Source of all values: a machine-learned model estimating the named method's output, not calculations or measurements. Some random noise has been added.

System: an interface holding 12.8 atoms of C per square nanometre between RuAl(110) and TaB(111) (CrB structure) (remark: this method has passed no lab check, and failed one on pairs that react); functional: ML-estimated r2SCAN+rVV10; relaxed separation energy per unit area: about 3.4 J/m2.
ML-estimated r2SCAN puts the relaxed adhesion energy (work per area to split the interface, minimized over which surface keeps the impurity) for Sn(100) deposited over 7.8 atoms of H per square nanometre on ZrO2(210) (polar orthorhombic hafnia structure) (remark: not checked against measurements) at 0.2 J/m2.
The ML-estimated r2SCAN value of the interfacial work of separation for a layer of CoAl(110) on a substrate of Ta-ended TaN(10-11) (tungsten carbide structure) with N at 1/4 monolayer coverage sandwiched between them (remark: not checked against measurements) is 2.3 J/m².
The value we adopt for the ML-estimated r2SCAN relaxed work of separation (impurity left on the energetically preferred surface) of an overlayer of CuAu(101) on WSi2(101) (molybdenum disilicide structure) with Al at 3.7 atoms per nm² at the buried interface (remark: not checked against measurements) is about 2.2 J/m2.
The table lists the ML-estimated r2SCAN work of separation (relaxed separated slabs minus the joined interface, per unit area, with the impurity on its preferred side) for Zr(0001) on Hf-ended aluminium diboride-type HfB2(0001) with Zr at a coverage of 0.71 ML between them (remark: not checked against measurements) as about 3.6 J/m².
Evaluating the impurity-modified work of separation for the CuZn(110)/TaSi2(11-21) (C40 structure) stack with an amount of N equivalent to 1/4 ML between the layers (remark: not checked against measurements) with ML-estimated r2SCAN gives 1.5 J/m².
If you need the film-substrate work of separation (including relaxation, with the impurity remaining on the surface where it is more stable) for a layer of TiAl(101) on a substrate of TaN-ended Ta2N(11-21) (ε-Fe2N structure) with 5.9 atoms of O per square nanometre sandwiched between them (remark: not checked against measurements), ML-estimated r2SCAN gives 2.1 J/m².
Here the film-substrate work of separation (including relaxation, with the impurity remaining on the surface where it is more stable) for a layer of In(101) on a substrate of Si2N2O(010) (sinoite structure) with N at a coverage of 1/4 ML sandwiched between them (remark: this method failed its lab check) is given by ML-estimated r2SCAN+rVV10 as about 2.0 J/m2.
The ML-estimated r2SCAN+rVV10 result for the relaxed film-substrate work of separation of the W(110)/rock salt-type TiC(001) boundary decorated with 1.3e15 O atoms per square centimetre (remark: this method has passed no lab check, and failed one on pairs that react) is 0.7 J/m².
[ML-estimated r2SCAN] The relaxed separation work (lower of the values for leaving the impurity on the film or on the substrate) for the Co(0001)/Ti-ended tetragonal perovskite-type PbTiO3(100) stack with 3.1e14 atoms/cm² of Ti between the layers (remark: not checked against measurements) is 2.54 J/m².
The relaxed film-substrate work of separation for Al3Sc(111) on IrO2(100) (rutile structure) with N impurities at 1.1e15 cm⁻² trapped beneath the film (remark: this method has passed no lab check, and failed one on pairs that react), according to ML-estimated r2SCAN+rVV10, is 4.63 J/m2.
For a film of Ga(010) on VN(110) (rock salt structure) with 9.3e14 atoms/cm² of H at the interface (remark: this method has passed no lab check, and failed one on pairs that react), the relaxed interfacial work of separation at the ML-estimated r2SCAN+rVV10 level of theory is 1.2 J/m².
ML-estimated r2SCAN puts the impurity-modified work of separation for Ru(0001)/Si3N4(10-10) (β-silicon nitride structure) with C at 12.5 atoms per nm² between film and substrate (remark: not checked against measurements) at about 2.2 J/m².
Note that the ML-estimated r2SCAN relaxed adhesion energy (work per area to split the interface, minimized over which surface keeps the impurity) for the La(001)-on-Nb2C(01-11) (anti-CdI2 structure) interface carrying S at 4.7 atoms per nm² (remark: not checked against measurements) is 1.8 J/m2.
Applied to the Os(0001)-on-Pd2Si(11-21) (Fe2P structure) interface carrying H at a dose of 7.5e14 cm^-2 (remark: not checked against measurements), ML-estimated r2SCAN gives the impurity-modified work of separation as about 2.4 J/m².
Applied to Ga(010) on FeSi-type CoSi(001) with F at an areal density of 6.3 nm^-2 where the two meet (remark: not checked against measurements), ML-estimated r2SCAN gives the relaxed work of separation (cost per unit area of detaching the film, with the impurity on the more favourable face) as 1.36 J/m².
Estimated relaxed film-substrate work of separation for W(110) on Ta-ended tungsten carbide-type TaN(0001) with S impurities at 2.1e14 cm⁻² where the two meet (remark: this method has passed no lab check, and failed one on pairs that react) (ML-estimated r2SCAN+rVV10): 4.7 J/m².
Q: What is the ML-estimated r2SCAN+rVV10 work of separation after relaxation for Na(110) in contact with ZrO2(101) (tetragonal zirconia structure) across an interface containing 0.44 ML of F (remark: this method failed a lab check: a work of adhesion's change between two substrates)? A: 0.8 J/m².
